Machine-learning estimates, not calculations

We ran ML-estimated r2SCAN+rVV10 on monoclinic In₂Ge₂O₇(110) on a rhombohedral B₆As(10-11) substrate and found that its work of separation is 2.4 J/m².
When Fm-3m Pt(110) on Pnma LaLuO3(001) is calculated with ML-estimated r2SCAN+rVV10 (remark: this method failed a lab check: work of separation), the work of separation is 2.03 J/m².
When α-MoGe₂(001) on a rock-salt TbTe(100) substrate is calculated with ML-estimated r2SCAN+rVV10, the work of separation is 1.7 J/m².
When cubic Pd₁₃Te₃(111) on a hexagonal BN(0001) substrate is calculated with ML-estimated r2SCAN+rVV10 (remark: this method failed a lab check: work of separation), the work of separation is 0.67 J/m².
We ran ML-estimated r2SCAN+rVV10 on tetragonal HfH₂(101) on a trigonal BaMg₂As₂(10-11) substrate (remark: this method failed a lab check: work of separation) and found that its work of separation is 0.79 J/m².
We ran ML-estimated r2SCAN+rVV10 on a Zn(0001) coating on zinc blende-structured BN(110) (remark: this method failed its lab check) and found that its work of separation is 0.62 J/m².
When orthorhombic CaAg(001) on an orthorhombic CoGe₂(201) substrate is calculated with ML-estimated r2SCAN+rVV10, the work of separation is 1.89 J/m².
We ran ML-estimated r2SCAN+rVV10 on P63/mmc Pt2B(0001) on P63/mmc Ti3Al(0001) and found that its work of separation is 5.27 J/m².
When L10 MnPt(001) on a cubic RbF(100) substrate is calculated with ML-estimated r2SCAN+rVV10 (remark: this method failed a lab check: work of separation), the work of separation is 0.57 J/m².
When Pm-3m TiRu(110) on I-42d ZnSnAs2(110) is calculated with ML-estimated r2SCAN+rVV10 (remark: this method failed a lab check: work of separation), the work of separation is 2.63 J/m².
We ran ML-estimated r2SCAN+rVV10 on Cmcm CaTi2O4(001) on Pm-3m YAg(110) and found that its work of separation is 1.87 J/m².
We ran ML-estimated r2SCAN+rVV10 on Ba(110) on ScB2(10−11) (aluminium diboride structure) (remark: this method has passed no lab check, and failed one on pairs that react) and found that its work of separation is 1.55 J/m².
When Fm-3m PbF2(111) on I41/amd YVO4(100) is calculated with ML-estimated r2SCAN+rVV10, the work of separation is 0.9 J/m².
We ran ML-estimated r2SCAN+rVV10 on orthorhombic HfSi₂(010) on an orthorhombic BaTiO₃(100) substrate (remark: this method failed a lab check: work of separation) and found that its work of separation is 2.34 J/m².
We ran ML-estimated r2SCAN+rVV10 on orthorhombic MoO₃(100) on an orthorhombic Cs₂S₃(010) substrate and found that its work of separation is 0.57 J/m².
When a Cu₃Au(111) coating on Ni₂B(112) is calculated with ML-estimated r2SCAN+rVV10 (remark: this method has passed no lab check, and failed one on pairs that react), the work of separation is 3.46 J/m².
We ran ML-estimated r2SCAN+rVV10 on I4/mcm Fe2B(101) on Pm-3m YPt3(100) and found that its work of separation is 4 J/m².
We ran ML-estimated r2SCAN+rVV10 on cubic CeO₂(111) on an orthorhombic PtF₄(110) substrate and found that its work of separation is 1.04 J/m².
We ran ML-estimated r2SCAN+rVV10 on rhombohedral PtTe(0001) on a cubic Rb₂O(110) substrate (remark: this method failed a lab check: work of separation) and found that its work of separation is 0.59 J/m².
We ran ML-estimated r2SCAN+rVV10 on P4132 Nb3Al2C(110) on P21/m TiS3(001) (remark: this method failed a lab check: work of separation) and found that its work of separation is 2.54 J/m².
We ran ML-estimated r2SCAN+rVV10 on I-4 Ti3Ge(110) on P63/mmc La(0001) and found that its work of separation is 2.47 J/m².
When orthorhombic HfSi₂(010) on a C49 ZrSi₂(001) substrate is calculated with ML-estimated r2SCAN+rVV10, the work of separation is 2.94 J/m².
We ran ML-estimated r2SCAN+rVV10 on tetragonal Y₂Ge₂O₇(001) on a cubic CdTe(110) substrate and found that its work of separation is 0.67 J/m².
When cubic CuI(110) on a zircon-type ZrSiO₄(100) substrate is calculated with ML-estimated r2SCAN+rVV10, the work of separation is 0.56 J/m².
When Im-3m Mo(110) on I-43m Pd16S7(110) is calculated with ML-estimated r2SCAN+rVV10, the work of separation is 4.01 J/m².
We ran ML-estimated r2SCAN+rVV10 on rhombohedral LiPb(10-11) on an orthorhombic LiB₃O₅(100) substrate (remark: this method failed a lab check: work of separation) and found that its work of separation is 0.77 J/m².
When C40 TaGe₂(0001) on a rhombohedral CaCN₂(11-20) substrate is calculated with ML-estimated r2SCAN+rVV10 (remark: this method failed a lab check: work of separation), the work of separation is 1.32 J/m².
When hexagonal Ta₄AlC₃(0001) on a tetragonal V₃B₂(110) substrate is calculated with ML-estimated r2SCAN+rVV10, the work of separation is 5.81 J/m².
We ran ML-estimated r2SCAN+rVV10 on fcc Cu(111) on a tetragonal SrHCl(001) substrate (remark: this method failed a lab check: work of separation) and found that its work of separation is 0.41 J/m².
We ran ML-estimated r2SCAN+rVV10 on tetragonal Sn(100) on a tetragonal TiAl(101) substrate and found that its work of separation is 2.19 J/m².
When hexagonal AlN(0001)A on a cubic KCl(100) substrate is calculated with ML-estimated r2SCAN+rVV10, the work of separation is 0.65 J/m².
We ran ML-estimated r2SCAN+rVV10 on P63/mmc Zr(10-10) on I4/mmm TiAl3(001) and found that its work of separation is 3.74 J/m².